These calculated values have been blurred a little, so none is exact.

Entry for SrTiO3/Y0.5Bi0.5GaO3 on Y0.5Bi0.5GaO3(001) (remark: this method failed a lab check: barrier for electrons): approximate dielectric-dependent hybrid + SOC conduction band lineup (second layer measured from the first layer) = about 1.7 eV.
Next is the interface of AlAs with In0.125Ga0.875As0.5P0.5, strained to GaAs (001), where approximate HSE06 + SOC puts the conduction band lineup (second layer measured from the first layer) at -0.1 eV.
Here the conduction band lineup (second layer measured from the first layer) for Al0.375Ga0.625As0.5625Sb0.4375/GaAs0.75Sb0.25 on InP(001) is given by approximate HSE06 + SOC as -0.42 eV.
This section concerns Cd0.8125Mg0.1875Se/InAs0.6875Sb0.3125 on InAs(110) (remark: this method failed a lab check: barrier for electrons), whose conduction band lineup (second layer measured from the first layer) in approximate HSE06 + SOC is -0.34 eV.
The entry for Al0.3125Ga0.6875N/In0.125Al0.875N on GaN(0001) records the approximate HSE06 + SOC conduction band lineup (second layer measured from the first layer) as about 0.51 eV.
This section concerns the interface of InxGa1−xAs (x = 0.625) with InxGa1−xP (x = 0.9375), strained to In0.9375Ga0.0625P (110), whose conduction band lineup (second layer measured from the first layer) in approximate HSE06 + SOC is about 0.6 eV.
For the conduction band lineup (second layer measured from the first layer) of the interface of In0.375Al0.0625Ga0.5625As with InxAl1−xAs (x = 0.9375), strained to InAs0.3125P0.6875 (001), approximate HSE06 + SOC yields -0.05 eV.
